# ML estimates for real and hypothetical materials

According to ML-r²SCAN, a neutral O monovacancy in monoclinic Mo₂SiO₆ (P2₁) has a change in total supercell magnetisation on introducing a vacancy of 0.031 Bohr magnetons.
At the ML-r²SCAN level, RbAgF3 (I4/mcm) shows a density of states at the Fermi level with spin-orbit coupling of 0.204 per eV per atom.